Machine-learning estimates, not calculations

Crystal; Symmetry; System; Method; Remark; Result
hexagonal lanthana; -; diffusion of oxygen-site sulfur via oxygen vacancies, -2 charge state; ML-predicted DFT-r2SCAN; -; migration barrier 2.87 eV
theta-aluminum oxide; -; copper–scandium complex (Cu_i–Sc_Al); ML-estimated DFT-HSE06; -; association energy for (Sc_Al–Cu_i)• from Sc_Al× + Cu_i• (> 0 is attractive) 0.23 eV
zinc-blende boron nitride; -; fluorine–barium complex (F_N–Ba_B); ML-predicted DFT-HSE06; shallow levels aren't counted; charge-state transition level (-1/0) under the CBM 1.32 eV
wurtzite ZnO; P63mc; Cu on Zn's site next to Ge on Zn's site; surrogate DFT-HSE06; -; association energy for neutral defects (> 0 is attractive) 0.62 eV
zinc-blende aluminum arsenide; -; sulfur diffusing interstitially, neutral; surrogate DFT-r2SCAN; -; migration barrier 1.12 eV
monoclinic HfO2; P21/c; vacancy of O next to interstitial Na; ML-DFT-HSE06; shallow levels aren't counted; charge-state transition level (-1/0) under the CBM 0.51 eV
bixbyite In2O3; Ia-3; Ba on In's site next to interstitial F; ML-estimated DFT-HSE06; shallow levels aren't counted; charge-state transition level (0/+1) referenced to the VBM 0.51 eV
silicon-I; -; nitrogen–beryllium complex (N_Si–Be_Si); ML-DFT-HSE06; -; association energy for (Be_Si–N_Si)′ from Be_Si′′ + N_Si• (> 0 is attractive) 1.7 eV
4H-silicon carbide; No. 186; lithium–sulfur complex (Li_i–S_Si); estimated DFT-HSE06; -; association energy for Fermi energy at the conduction band edge (> 0 is attractive) 1.35 eV
zinc telluride; No. 216; zinc–beryllium complex (Zn_i–Be_Zn); surrogate DFT-HSE06; -; association energy for neutral defects (> 0 is attractive) 0.38 eV
HfZrO4; Pc; P on Hf's site next to interstitial Co, an ordered alloy; ML-DFT-HSE06; -; association energy for neutral defects (> 0 is attractive) 1.52 eV
zircon (ZrSiO4); -; vacancy–magnesium complex (V_Si–Mg_Si); surrogate DFT-HSE06; shallow levels aren't counted; charge-state transition level (-2/-1) referenced to the VBM 2.03 eV
wurtzite gallium nitride; -; diffusion of nitrogen-site chlorine via nitrogen vacancies, +1 charge state; ML-DFT-HSE06; -; migration barrier 4.38 eV
rock-salt magnesium oxide; -; strontium–nitrogen complex (Sr_Mg–N_O); surrogate DFT-HSE06; shallow levels aren't counted; charge-state transition level (-1/0) referenced to the VBM 2.69 eV
zinc-blende SiGe; F-43m; Sn on Si's site next to interstitial vanadium (V, which isn't a vacancy), an ordered alloy; ML-estimated DFT-HSE06; -; association energy for (Sn_Si–vanadium_i)• from Sn_Si× + vanadium_i• (> 0 is attractive) 0.18 eV
zinc-blende gallium antimonide; No. 216; titanium–oxygen complex (Ti_Ga–O_Sb); ML-DFT-HSE06; -; association energy for Fermi energy at the valence band edge (> 0 is attractive) 0.14 eV
cubic boron arsenide; No. 216; interstitial vanadium neighboring interstitial potassium; ML-estimated DFT-HSE06; shallow levels aren't counted; charge-state transition level (+1/+2) under the CBM 1.01 eV
monoclinic gallium(III) oxide; -; indium–copper complex (In_Ga–Cu_Ga); ML-DFT-HSE06; -; association energy for neutral defects (> 0 is attractive) 0.05 eV
ordered crystalline IGZO; -; selenium diffusing interstitially, neutral; surrogate DFT-HSE06; -; migration barrier 0.6 eV
rock-salt titanium carbide; -; diffusion of titanium-site tantalum via titanium vacancies; ML-predicted DFT-r2SCAN; -; migration barrier 5.49 eV
zinc-blende CdTe; F-43m; Ti on Cd's site next to interstitial vanadium (V, which isn't a vacancy); ML-predicted DFT-HSE06; -; association energy for Fermi energy at the valence band edge (> 0 is attractive) -0.95 eV
rutile germania; -; gallium–fluorine complex (Ga_O–F_O); surrogate DFT-HSE06; shallow levels aren't counted; charge-state transition level (0/+1) under the CBM 1.48 eV
2H-WSe2; P63/mmc; C on Se's site next to interstitial Se; ML-estimated DFT-HSE06; -; association energy for Fermi energy at the conduction band edge (> 0 is attractive) 0.46 eV
diamond-cubic germanium; No. 227; lithium–sulfur complex (Li_i–S_Ge); ML-DFT-HSE06; -; association energy for (S_Ge–Li_i)• from S_Ge× + Li_i• (> 0 is attractive) 0.61 eV